Machine-learning estimates, not calculations

When Nb3B2(100) covered by Ta3B2(100) is calculated with estimated r²SCAN+rVV10, the work of separation is 8.1 J/m².

We ran estimated r²SCAN+rVV10 on Fd-3m ZnAl2S4(100) on Pm-3m Ca3BiN(110) and found that its work of separation is 0.8 J/m².

When Nb6C5(021) covered by MoGe2(101) is calculated with estimated r²SCAN+rVV10, the work of separation is 2.9 J/m².

We ran estimated r²SCAN+rVV10 on Na2S(111) covered by TiIr3(111) (remark: this method failed a lab check: work of separation) and found that its work of separation is 0.6 J/m².

When KI(100) covered by Pd3Sn(100) is calculated with estimated r²SCAN+rVV10 (remark: this method failed a lab check: work of separation), the work of separation is 0.8 J/m².

When MnIr(110) covered by NbPd3(101) is calculated with estimated r²SCAN+rVV10, the work of separation is 4.4 J/m².

We ran estimated r²SCAN+rVV10 on SnSe(100) (Pnma) covered by TaN(10-10) (P-62m) (remark: this method failed a lab check: work of separation) and found that its work of separation is 1.8 J/m².

We ran estimated r²SCAN+rVV10 on hexagonal MoTe2(0001) covered by TaSi2(10-10) (remark: this method failed a lab check: work of separation) and found that its work of separation is 0.9 J/m².

When CoSi(100) covered by bcc W(100) is calculated with estimated r²SCAN+rVV10, the work of separation is 5.2 J/m².

When Y5Ge3(10-10) covered by CrO2(110) is calculated with estimated r²SCAN+rVV10, the work of separation is 3.9 J/m².

We ran estimated r²SCAN+rVV10 on Ti3SiC2(0001) covered by YH2(111) and found that its work of separation is 2.3 J/m².

When NdOBr(001) covered by Ta2B(001) is calculated with estimated r²SCAN+rVV10 (remark: this method failed a lab check: work of separation), the work of separation is 0.7 J/m².

We ran estimated r²SCAN+rVV10 on SrAs(10-10) covered by NdSe(100) (remark: this method failed a lab check: work of separation) and found that its work of separation is 1 J/m².

When a film of Al(001) on TaSi2(10−11) (C40 type) is calculated with estimated r²SCAN+rVV10 (remark: this method has passed no lab check, and failed one on pairs that react), the work of separation is 2.6 J/m².

We ran estimated r²SCAN+rVV10 on Co2Si(100) covered by TaSb2(20-1) and found that its work of separation is 3.3 J/m².

When P42/mnm GeO2(100) on R-3m LiRhO2(10-14) is calculated with estimated r²SCAN+rVV10, the work of separation is 1.2 J/m².